Neural-network predictions for real and hypothetical materials

ML-r2SCAN+rVV10 on a learned potential's paths run on MoLaS₃ (No. 62), La vacancy hopping, ion charge: 3, path: the easiest finished: migration barrier = 2.0 eV
ML-r2SCAN on a learned potential's paths run on holmium(III) sulfide (No. 206), S vacancy hopping, ion charge: -2, path: the easiest finished: migration barrier = 1.3 eV
ML-r2SCAN on a learned potential's paths run on Rh2VSi (Cmcm), Rh migration by the vacancy mechanism, path: the easiest finished: migration barrier = 2.0 eV
ML-HSE06 on a learned potential's paths run on Ta₃NaO₈ (No. 15), Na vacancy hopping, ion charge: 1, path: the easiest finished: migration barrier = 1.5 eV
ML-r2SCAN on a learned potential's paths run on Li9V2Si3N (P-3m1), V migration by the vacancy mechanism, path: the easiest finished: migration barrier = 2.0 eV
ML-r2SCAN+U on a learned potential's paths run on Ba6ScCr(BO3)6 (R-3), Ba migration by the vacancy mechanism, charge: 2, path: the easiest finished: migration barrier = 1.8 eV
ML-r2SCAN on a learned potential's paths run on Ti₃Si₂ (No. 127), Ti hopping between interstitial positions, path: the easiest finished: migration barrier = 0.4 eV
ML-HSE06 on a learned potential's paths run on Mo₆MgCaS₈ (No. 1), Mo vacancy hopping, ion charge: 1, path: the easiest finished: migration barrier = 1.6 eV
ML-r2SCAN on a learned potential's paths run on zirconium (No. 229), Zr vacancy hopping, path: the easiest finished: migration barrier = 0.3 eV
ML-r2SCAN on a learned potential's paths run on Be₁₂RuBa (No. 226), Ru vacancy hopping, path: the easiest finished: migration barrier = 3.2 eV
ML-r2SCAN on a learned potential's paths run on Ti₄AsPN₂ (No. 187), N vacancy hopping, path: the easiest finished: migration barrier = 3.2 eV
ML-r2SCAN+rVV10 on a learned potential's paths run on Al₂Ba₃As₄ (No. 199), As vacancy hopping, ion charge: -3, path: the easiest finished: migration barrier = 1.0 eV
ML-r2SCAN on a learned potential's paths run on Al₁₀Si₈O₃ (No. 191), O vacancy hopping, path: the easiest finished: migration barrier = 1.9 eV
ML-HSE06 on a learned potential's paths run on Mg2Al2O5 (Ima2), Mg migration by the vacancy mechanism, charge: 2, path: the easiest finished: migration barrier = 1.2 eV
ML-HSE06 on a learned potential's paths run on Nb₂BiSbO₈ (No. 4), Nb vacancy hopping, ion charge: 2, path: the easiest finished: migration barrier = 2.6 eV
ML-r2SCAN on a learned potential's paths run on Bi₂Ir₃S₂ (No. 12), S vacancy hopping, path: the easiest finished: migration barrier = 2.5 eV
ML-HSE06 on a learned potential's paths run on yttrium(III) telluride (No. 70), Y hopping between interstitial positions, ion charge: 3, path: the easiest finished: migration barrier = 2.0 eV
ML-r2SCAN on a learned potential's paths run on barium metatantalate (No. 162), Ba vacancy hopping, ion charge: 2, path: the easiest finished: migration barrier = 2.0 eV
ML-HSE06 on a learned potential's paths run on double perovskite WZnCa₂O₆, Zn vacancy hopping, ion charge: 2, path: the easiest finished: migration barrier = 2.3 eV
ML-r2SCAN+U on a learned potential's paths run on MgBaO₂ (No. 3), Ba vacancy hopping, ion charge: 2, path: the easiest finished: migration barrier = 1.6 eV
ML-r2SCAN+rVV10 on a learned potential's paths run on tantalum diselenide (No. 160), Se vacancy hopping, path: the easiest finished: migration barrier = 1.4 eV
ML-r2SCAN+U on a learned potential's paths run on CrCO₃ (No. 167), Cr vacancy hopping, ion charge: 3, path: the easiest finished: migration barrier = 3.1 eV
ML-r2SCAN on a learned potential's paths run on Ni₃Sc₅ (No. 193), Sc vacancy hopping, path: the easiest finished: migration barrier = 0.5 eV
ML-r2SCAN on a learned potential's paths run on Ba₆Si₂OS (No. 148), Ba vacancy hopping, ion charge: 2, path: the easiest finished: migration barrier = 0.6 eV